Estimates, from a fitted model

For each compound: ML-estimated band gap [eV]; ML-estimated formation enthalpy [eV/atom]; ML-estimated coefficient of thermal conductivity [W/(cm K)]; ML-estimated maximum zone-centre phonon frequency [cm⁻¹]
Tl3V5S14 | 0.8, -0.76, 0.0125, 502
K0.09Cs2.91Nb9Te4O32 | 3.3, -2.38, 0.0138, 938
InRbTe2 | 1.9, -0.81, 0.0094, 179
Li0.4Zn0.5Ge1.5Ga0.6N3 | 3.3, -0.49, 0.122, 835
CsTa0.8Nb0.2WO6 | 3.5, -2.60, 0.0156, 1049
Ca0.08Mn1.92As2O7 | 3.7, -1.79, 0.0400, 925
Sr3(BO3)As | 2.7, -2.58, 0.0254, 1263
TlBi0.8Ga0.2OS | 1.4, -0.81, 0.0069, 558
Br3SSbSn2Te | 1.6, -0.54, 0.00496, 267
La9DySe14S | 1.9, -2.26, 0.0089, 238
Ti4NaYO10 | 3.3, -3.31, 0.0178, 873
Co0.95Ni0.05PS | 0.36, -0.60, 0.153, 470
CsKZnSe2 | 3.3, -1.27, 0.0076, 232
CdZn2Se3 | 2.3, -0.81, 0.0335, 225
Ba2As1.58Bi0.42Se5 | 1.3, -1.15, 0.00474, 275
S2Mo0.75W0.25 | 2.0, -0.96, 0.72, 468
Ba2.97Sr0.03N0.94O0.04Bi | 0.8, -1.02, 0.0086, 391
Ca0.95Sr0.05Cd2P2 [P-3m1] | 1.6, -0.71, 0.0329, 267
Li2BaSnO4 | 4.3, -2.38, 0.0286, 679
Ag0.8Na0.2PSe6 | 2.0, -0.15, 0.0058, 428
NaCl0.01Br0.99 | 7.0, -1.88, 0.0241, 142
Cs0.6Rb0.4SnI3 | 1.4, -1.00, 0.00294, 108
Si0.98Ge0.02CuO3 | 3.5, -2.19, 0.056, 1055
Ba2In0.5Ga0.5BTe5 | 1.2, -0.97, 0.0063, 606